Task: estimate the ML-DFT (PBEsol) result for Mg2NbPd9 (P4/mmm).
Answer: shear modulus μ 67 GPa